In0.625Ga0.375As0.9375P0.0625/AlAs0.5625Sb0.4375 on Zn0.875Cd0.125Se(001); ML-HSE06+SOC (remark: this method failed a lab check); conduction band lineup (second layer measured from the first layer): 0.64 eV
InSb/Al0.875Ga0.125Sb heterojunction, strained to Al0.4375Ga0.5625Sb (001); ML-HSE06+SOC (remark: this method failed a lab check); conduction band lineup (second layer measured from the first layer): 0.64 eV